Surrogate-model predictions

Crystal & Functional & Remark & Work of separation (WoS) [J m⁻²] \\
\hline
SiO2(101) (P41212) covered by YNi2(111) & ML-predicted r2SCAN+rVV10 & this method failed a lab check: work of separation & 3.52 \\
Fm-3m PtIn2(111) on I41md NbP(001) & ML-predicted r2SCAN+rVV10 & - & 2.81 \\